Values estimated by a neural network for known or invented materials (not simulated directly)

[ML-r²SCAN+rVV10] SiMgYOx glass (Si:Mg:Y = 55:23:22) (remark: a learned potential made the glass): average bond length = 1.929 angstrom
[ML-r²SCAN+rVV10] PYAlOx glass (P:Y:Al = 43:38:19) (remark: a learned potential made the glass): average bond length = 1.976 angstrom
[ML-r²SCAN+rVV10] InSiOx glass (In:Si = 81:19) (remark: a learned potential made the glass): average bond length = 2.083 angstrom
[ML-r²SCAN+rVV10] Si–B–N–O glass (18 at.% Si, 52 at.% B, 22 at.% N and 8 at.% O, mass density 2.638 g cm⁻³) (remark: a learned potential made the glass): average bond length = 1.745 angstrom